Formula	Symmetry	Functional	Result
monolayer GeS on Co(0001)	-	ML-r²SCAN+rVV10	unrelaxed work of separation W_sep 2.47 J/m^2
tetragonal Na4TeO5	I4/m	ML-DD-r²SCANH with spin-orbit coupling	predicted band gap 5.73 eV